Output of a DFT surrogate for known or invented materials (not first-principles results)

We ran ML-DFT (r2SCAN) on Pt3Hf on top of a-HfO2 (remark: a learned potential made the glass; this method failed a lab check) and found that its effective metal work function is 4.52 eV.
We ran ML-DFT (r2SCAN) on LuV on top of a-Al2O3 (remark: a learned potential made the glass) and found that its ideal work of separation with unrelaxed surfaces is 3.60 J/m2.